Surrogate-model predictions

BN [F-43m], Hf on B's site next to interstitial B | ML-HSE06 (remark: shallow levels aren't counted) | transition level below conduction band (+2/+1): 2.76 eV
In0.5Ga0.5As, with In and Ga in alternate (001) planes (the real alloy is mostly random), F on the As site next to a vacant As site | estimated HSE06 (remark: shallow levels aren't counted) | +3/+2 transition level relative to the CBM (downward): 0.46 eV
4H-SiC, Se on Si's site next to a vacancy of Si | ML-predicted HSE06 (remark: shallow levels aren't counted) | charge transition level (+1/0) below the conduction band minimum: 1.76 eV
wurtzite ZnO, Ti occupying one Zn site and interstitial Co side by side | ML-predicted HSE06 (remark: shallow levels aren't counted) | charge transition level (+3/+2) below the conduction band minimum: 0.84 eV
zinc-blende GaP [F-43m], 1NN complex of Cl substituting for P with a single Mg atom replacing Ga | estimated HSE06 (remark: shallow levels aren't counted) | CBM-referenced depth of ε(+1/0): 0.48 eV
alpha-quartz SiO2 [P3221], Al in place of one Si atom next to substitutional N on the O sublattice | surrogate HSE06 (remark: shallow levels aren't counted) | E_C − ε(+2/+1): 6.88 eV
wurtzite GaN, complex of aluminum in place of one gallium atom and a nickel interstitial | estimated HSE06 (remark: shallow levels aren't counted) | distance of the +2/+1 level below the conduction band: 2.38 eV
bixbyite In2O3 [Ia-3], nearest-neighbor pair of an extra, interstitial O atom and an Ag_In substitution | ML-estimated HSE06 (remark: shallow levels aren't counted) | -1/-2 transition level relative to the CBM (downward): 0.49 eV
cubic diamond (C), Pd on C's site next to interstitial C | ML-HSE06 (remark: shallow levels aren't counted) | energy of the +1/0 transition below the conduction band bottom: 4.11 eV
bulk 2H-WSe2, Cd occupying one W site directly beside the Li_i defect | surrogate HSE06 (remark: shallow levels aren't counted) | transition level below conduction band (+1/0): 1.43 eV
monoclinic ZrO2 [P21/c], P at a site normally held by O paired with a single Sc atom replacing Zr at nearest-neighbour distance | ML-predicted HSE06 (remark: shallow levels aren't counted) | depth of the +4/+2 level below the CBM: 2.79 eV
α-Al2O3 [R-3c], first-neighbour pair formed by C at an interstitial site and the Cu interstitial | surrogate HSE06 (remark: shallow levels aren't counted) | transition level below conduction band (+1/0): 3.46 eV
Hf0.5Zr0.5O2 in hafnia's polar orthorhombic form, with Hf and Zr in alternate (001) planes, Sr_Hf-Mn_i pair | estimated HSE06 (remark: shallow levels aren't counted) | -1/-2 thermodynamic level below the CBM: 1.59 eV